Estimated by a model fitted to DFT

Cmcm NiB(110) on P-4m2 AlInP2(001) [zincblende (100)] was studied in ML-estimated r²SCAN+rVV10 (remark: this method failed a lab check: work of separation), where its work of separation equals 1.89 J m-2.
tetragonal PaAs2(001) deposited on cubic CsHgF3(100) was studied in ML-estimated r²SCAN+rVV10 (remark: this method failed a lab check: work of separation), where its work of separation equals 2.65 J m-2.
cubic NbIr3(110) deposited on cubic NiSi2(110) was studied in ML-estimated r²SCAN+rVV10, where its work of separation equals 4.94 J m-2.
orthorhombic PtGe2(010) deposited on tetragonal PdHg(110) was studied in ML-estimated r²SCAN+rVV10, where its work of separation equals 1.87 J m-2.